ML estimates for known or invented materials:

With ML-r2SCAN+rVV10, we obtain for the Zn(0001)–orthorhombic perovskite-structured CaTiO<sub>3</sub>(100) interface (remark: this method failed a lab check) a work of separation of 0.64 J/m².
With ML-r2SCAN+rVV10, we obtain for Re(0001) on W-ended W2B(001) (CuAl2 structure) (remark: this method failed a lab check) a work of separation of 6.06 J/m².
With ML-r2SCAN+rVV10, we obtain for the Ga(010)–Ru-terminated caesium chloride-structured RuSi(111) interface (remark: this method failed a lab check) a work of separation of 2.49 J/m².
With ML-r2SCAN+rVV10, we obtain for the Sb(0001)–spinel-structured MgAl<sub>2</sub>O<sub>4</sub>(001) interface (remark: this method failed a lab check) a work of separation of 0.31 J/m².
Calculations on CoAl(110) on Ta2C(0001) (anti-CdI2 structure) with ML-r2SCAN+rVV10 (remark: this method failed a lab check) yield a work of separation of 5.01 J/m².
With ML-r2SCAN+rVV10, we obtain for the Ce(001)–CrB-structured TaB(101) interface (remark: this method failed a lab check) a work of separation of 3.43 J/m².
Calculations on Co(0001) on MgO(110) (rock salt structure) with ML-r2SCAN+rVV10 (remark: this method failed a lab check) yield a work of separation of 2.00 J/m².
With ML-r2SCAN+rVV10, we obtain for the V(110)–V-terminated cubic perovskite-structured SrVO<sub>3</sub>(001) interface (remark: this method failed a lab check) a work of separation of 4.06 J/m².
With ML-r2SCAN+rVV10, we obtain for the CuPd(110)–anti-rutile-structured Ti<sub>2</sub>N(101) interface (remark: this method failed a lab check) a work of separation of 3.43 J/m².
With ML-r2SCAN+rVV10, we obtain for the CoAl(110)–berlinite-structured AlPO<sub>4</sub>(10−12) interface (remark: this method failed a lab check) a work of separation of 0.66 J/m².
With ML-r2SCAN+rVV10, we obtain for V(110) on TiSi(001) (FeB structure) (remark: this method failed a lab check) a work of separation of 4.10 J/m².
Calculations on Nb(110) on In2O3(11−20) (corundum structure) with ML-r2SCAN+rVV10 (remark: this method failed a lab check) yield a work of separation of 3.74 J/m².
Calculations on the Sn(100)–fluorite-structured PbF<sub>2</sub>(110) interface with ML-r2SCAN+rVV10 (remark: this method failed a lab check) yield a work of separation of 0.33 J/m².
With ML-r2SCAN+rVV10, we obtain for Zn(0001) on S-ended Ti2SC(0001) (211 MAX structure) (remark: this method failed a lab check) a work of separation of 1.09 J/m².
With ML-r2SCAN+rVV10, we obtain for the Ga(010)–rock salt-structured TaC(001) interface (remark: this method failed a lab check) a work of separation of 1.60 J/m².
With ML-r2SCAN+rVV10, we obtain for the TiAl(101)–wurtzite-structured GaN(10−10) interface (remark: this method failed a lab check) a work of separation of 2.83 J/m².
Calculations on Cd(0001) on Ni2B(101) (CuAl2 structure) with ML-r2SCAN+rVV10 (remark: this method failed a lab check) yield a work of separation of 2.45 J/m².
With ML-r2SCAN+rVV10, we obtain for Rh(001) on Ta2C(0001) (anti-CdI2 structure) (remark: this method failed a lab check) a work of separation of 6.47 J/m².
With ML-r2SCAN+rVV10, we obtain for the Cu(001)–orthorhombic perovskite-structured CaTiO<sub>3</sub>(100) interface (remark: this method failed a lab check) a work of separation of 1.05 J/m².
Calculations on Sb(0001) on MoN(10−10) (δ-MoN structure) with ML-r2SCAN+rVV10 (remark: this method failed a lab check) yield a work of separation of 0.65 J/m².
With ML-r2SCAN+rVV10, we obtain for the Rh(111)–V-terminated A15-structured V<sub>3</sub>Si(001) interface (remark: this method failed a lab check) a work of separation of 5.31 J/m².
With ML-r2SCAN+rVV10, we obtain for Pb(001) on La2SiO5(−101) (X1 oxyorthosilicate structure) (remark: this method failed a lab check) a work of separation of 0.45 J/m².
With ML-r2SCAN+rVV10, we obtain for the Ba(110)–delafossite-structured PtCoO<sub>2</sub>(11−20) interface (remark: this method failed a lab check) a work of separation of 2.85 J/m².
With ML-r2SCAN+rVV10, we obtain for the Rh(111)–β-NaFeO2-structured LiGaO<sub>2</sub>(100) interface (remark: this method failed a lab check) a work of separation of 2.05 J/m².